Please note that all values here are machine-learned estimates of the indicated method's results, not actual calculations or measurements. Some random noise has been added.

The ML-r2SCAN bulk-to-interface transfer energy (dopant energy at the best interface site minus that in the semiconductor) for a single Te atom replacing Si at the buried interface of ScPd3-covered Si(001) (remark: an idealized interface) is -1.50 eV.
At the ML-HSE06 level, the binding energy (neutral pair relative to its separate neutral parts, positive if bound) for bixbyite In2O3 in which a vacancy on the O sublattice has captured the Pt interstitial is 2.84 eV.
In ML-HSE06, the binding energy (cost of moving the two defects far apart, all species neutral) associated with the nearest-neighbour configuration of the Ag-on-Ge substitution and a single vacancy in Ge is 1.54 eV.
The predicted neutral-state binding energy for the nearest-neighbour configuration of the Li-on-La substitution and a single Br atom replacing O in La2O3, using ML-HSE06, is about 4.5 eV.
With ML-r2SCAN, the segregation energy (dopant energy at the best interface site minus that inside the semiconductor) for Mg occupying one Si site at the boundary between Si(110) and a film of Hf5Ge3 (remark: an idealized interface) is -3.1 eV.
Our ML-r2SCAN estimate of the interface segregation energy for the Pt_i defect where Zr (hcp) meets Ge(001) (remark: an idealized interface) is about -2.6 eV.
